ML estimates (not simulated directly).

With ML-r²SCAN+rVV10, we obtain for Sn2ZrSe6 (C2/m) a predicted least direct gap of 0.69 eV.